Estimates for ideal, clean interfaces

Within surrogate r2SCAN+rVV10, scheelite-type LiYF4(101) with an Ag(111) overlayer (remark: this method failed a lab check: a work of adhesion's change between two substrates) is found to have a work of interfacial separation per unit area of 0.39 J m⁻².

Within surrogate r2SCAN+rVV10, P63/mmc Nb2AlC(0001) on P-6m2 WC(10-11) is found to have an interface separation energy of 5.46 J m⁻².

PbFCl-type LaSF(001) deposited on orthorhombic LaOS(111) was studied in surrogate r2SCAN+rVV10, where its interface separation energy equals 0.56 J m⁻².

Pm-3m TbHg(100) on I41/amd BaCu2O2(001) was studied in surrogate r2SCAN+rVV10 (remark: this method failed a lab check: work of separation), where its interface separation energy equals 2.96 J m⁻².

Im-3m Na(100) on F-43m BAs(100) was studied in surrogate r2SCAN+rVV10 (remark: this method failed a lab check: work of separation), where its interface separation energy equals 1.09 J m⁻².

Within surrogate r2SCAN+rVV10, AuCu3-type TmIn3(111) deposited on orthorhombic TiSi(001) is found to have an interface separation energy of 2.04 J m⁻².

Pm-3m Ba3SnO(110) on I4/mmm Ba4Sb2O(001) was studied in surrogate r2SCAN+rVV10 (remark: this method failed a lab check: work of separation), where its interface separation energy equals 0.58 J m⁻².

Within surrogate r2SCAN+rVV10, P63/mmc ZrNi3(0001) on Pm-3m YPd3(111) is found to have an interface separation energy of 3.32 J m⁻².

B27-TiB(001) deposited on cubic PdCu3(110) was studied in surrogate r2SCAN+rVV10, where its interface separation energy equals 3.85 J m⁻².

rock-salt NaI(100) deposited on cubic MgTe2(100) was studied in surrogate r2SCAN+rVV10, where its interface separation energy equals 0.19 J m⁻².

tetragonal Nb4N5(100) deposited on orthorhombic Nb3B4(001) was studied in surrogate r2SCAN+rVV10, where its interface separation energy equals 3.12 J m⁻².

Fm-3m ScSb(100) on Fd-3m NdPt2(100) was studied in surrogate r2SCAN+rVV10, where its interface separation energy equals 1.97 J m⁻².

Within surrogate r2SCAN+rVV10, orthorhombic perovskite-type LaInO3(100) with a Pt3Sn(111) overlayer (remark: this method failed a lab check: a work of adhesion's change between two substrates) is found to have a work of interfacial separation per unit area of 1.43 J m⁻².

Within surrogate r2SCAN+rVV10, P63/mmc Hf2S(0001) on Pbcn Mo2C(101) is found to have an interface separation energy of 5.13 J m⁻².

fcc Al(111) deposited on hexagonal TiSe(10-10) was studied in surrogate r2SCAN+rVV10, where its interface separation energy equals 0.94 J m⁻².

Within surrogate r2SCAN+rVV10, half-Heusler LiZnP(110) deposited on tetragonal ThOTe(001) is found to have an interface separation energy of 0.32 J m⁻².

Within surrogate r2SCAN+rVV10, monoclinic Ta2Te3(20-1) deposited on D022 NbGa3(112) is found to have an interface separation energy of 0.82 J m⁻².

hexagonal Ho(0001) deposited on orthorhombic BaSiN2(010) was studied in surrogate r2SCAN+rVV10 (remark: this method failed a lab check: work of separation), where its interface separation energy equals 1.02 J m⁻².

Within surrogate r2SCAN+rVV10, Pnma TiB(210) on Pmmn TaNi3(010) is found to have an interface separation energy of 5.38 J m⁻².

Pd(111) on NiSi(210) (MnP structure) was studied in surrogate r2SCAN+rVV10 (remark: this method has passed no lab check, and failed one on pairs that react), where its work of interfacial separation per unit area equals 3.92 J m⁻².

Within surrogate r2SCAN+rVV10, tetragonal VNi3(101) deposited on rhombohedral NaYS2(0001) (remark: this method failed a lab check: work of separation) is found to have an interface separation energy of 0.78 J m⁻².

rhombohedral Ti8C5(0001) deposited on trigonal Ti2O(0001) was studied in surrogate r2SCAN+rVV10, where its interface separation energy equals 5.78 J m⁻².

Within surrogate r2SCAN+rVV10, rutile RuO2(110) deposited on rutile CoF2(100) (remark: this method failed a lab check: work of separation) is found to have an interface separation energy of 0.79 J m⁻².

Ir(001) on MoSi-ended Mo3Si(001) (A15 structure) was studied in surrogate r2SCAN+rVV10 (remark: this method has passed no lab check, and failed one on pairs that react), where its work of interfacial separation per unit area equals 5.35 J m⁻².

Within surrogate r2SCAN+rVV10, cubic ScAs(100) deposited on cubic SnTe(111) (remark: this method failed a lab check: work of separation) is found to have an interface separation energy of 0.52 J m⁻².

monoclinic TiO(001) deposited on ε-GaSe(0001) was studied in surrogate r2SCAN+rVV10 (remark: this method failed a lab check: work of separation), where its interface separation energy equals 0.77 J m⁻².

rhombohedral La4Ti3O12(0001) deposited on cubic InSb(111)A was studied in surrogate r2SCAN+rVV10, where its interface separation energy equals 0.8 J m⁻².

Within surrogate r2SCAN+rVV10, orthorhombic SrSn(010) deposited on trigonal MgI2(0001) (remark: this method failed a lab check: work of separation) is found to have an interface separation energy of 0.29 J m⁻².

cubic Cs2TeCl6(110) deposited on orthorhombic GeAsSe(001) was studied in surrogate r2SCAN+rVV10, where its interface separation energy equals 0.17 J m⁻².

rock-salt ErAs(100) deposited on hexagonal YCu5(10-10) was studied in surrogate r2SCAN+rVV10, where its interface separation energy equals 1.91 J m⁻².

Within surrogate r2SCAN+rVV10, cubic BaSnO3(110) deposited on tetragonal AgAuF4(100) is found to have an interface separation energy of 1.31 J m⁻².

Within surrogate r2SCAN+rVV10, fcc Rh(100) deposited on orthorhombic TiSi(001) is found to have an interface separation energy of 4.79 J m⁻².